Compound; Symmetry; Functional; Remark; Predicted E_gap [eV]
ordered K₀.₅Na₀.₅Ag₂Br₂F; Cmc2₁; ML-HSE06; -; 2.41
BaNb₂O₆ (barium metaniobate); Pnnm; ML-DD-r2SCANH with spin-orbit coupling; -; 4.75
HfMg2Cr2Ge3O16; R-3; ML-HSE06; -; 2.42
BaCdP4O12; P21/c; ML-HSE06; -; 6.73
NiPdV₂O₈; P3̄m1; ML-HSE06; -; 2.79
Rb2UMn6Br5O3F10; P21/c; ML-HSE06; -; 2.13
SrCa3Zn2W2O12; P31; ML-HSE06; -; 4.55
Ho₃Zr₂Pa₃O₁₆; Im3̄m; ML-HSE06; 4f levels left out; 4.39
Na₃VZnMoF₁₁; P3̄1c; ML-HSE06; -; 2.98
NaNiVO₄; P4₁22; ML-HSE06; -; 4.01
CrTa₂O₅N; P1; ML-HSE06; -; 3.26
Al₂SeF₄; P2₁; ML-DD-r2SCANH with spin-orbit coupling; -; 5.84